The numbers that follow are not calculations or measurements: all are machine-learned estimates of what the specified method would give. Some random noise has been added.

Note that the ML-estimated HSE06 binding energy E$_b$ (positive if bound) for neutral pair from neutral constituents for the (Sc$_{\mathrm{B}}$ + Nb$_{\mathrm{i}}$) complex in cubic boron monoarsenide (F$\bar{4}$3m, cubic) is 2.17 eV.
Method: ML-estimated HSE06; property: binding energy for neutral pair from neutral constituents (energy cost of separating the pair); structure: a pair made of substitutional La and substitutional C in Ge (germanium); value: 1.33 eV.
In the case of Cr(110)/NaF(001) with O at 2/3 monolayer coverage between film and substrate (remark: this method failed a lab check: a work of adhesion's change between two substrates), the work of adhesion (energy per area to part the interface into relaxed surfaces, leaving the impurity where the energy is lower) from ML-estimated r²SCAN+rVV10 is 0.4 J/m^2.
Based on ML-estimated HSE06, the vacancy-dopant cluster binding energy (amount by which the neutral cluster lies below all its isolated neutral parts) for the dopant-decorated vacancy Al3V in diamond cubic Si is estimated at 3.9 eV.
